Estimates for ideal, clean interfaces

{"formula": "Cmcm ScSi(010) on a Pm-3m TbMg(110) substrate", "xc": "ML-estimated r²SCAN+rVV10", "work of interfacial separation [J/m2]": 1.84}
{"formula": "P6/mmm YbSi2(11-21) on Pbca ZnAs(010)", "xc": "ML-estimated r²SCAN+rVV10", "remark": "this method failed a lab check: work of separation", "work of interfacial separation [J/m2]": 1.21}